Approximate values: calculated results with some random noise added.

In the case of a crystalline Mo3TaC4 gate electrode on a-ZrO2, interfacial oxygen 7 nm⁻² (remark: a learned potential made the glass), the unrelaxed work of adhesion from approximate r2SCAN meta-GGA is 2.60 J/m2.
The approximate HSE06 hybrid DFT functional places the E_mig within the (0 0 1) plane for Ta_i migration in rutile tin dioxide (q = +3) (remark: At the lowest form or the saddle a carrier is only weakly bound, and spreads over much of the supercell) at about 1.97 eV.
For the solute segregation energy ΔE_seg referenced to a bulk-like site in Ge for the F interstitial at the interface between Ge and the Si(110) substrate (1.59×10¹⁴ per cm²), the approximate r2SCAN meta-GGA value is 0.09 eV.
For a lanthanum–oxygen divacancy in hexagonal lanthanum oxide, the trap level Et − Ev (-2/-3) at the approximate PBE0 level of theory is 5.24 eV.
